# ML estimates for possibly hypothetical materials (not calculations)

We ran ML-r²SCAN+U on BaLaBiCO6 (space group Cmmm, no. 65) and found that its E_form is -2.5 eV atom⁻¹.